Estimates, from a fitted model

CuGa0.99Sn0.01S2 has an ML-estimated band gap of 2.58 electron-volts.
> what's the room-temperature ML-estimated band gap energy of triclinic Ba0.13Sr0.87Se2O5 (P-1, No. 2)?
3.70 electron volts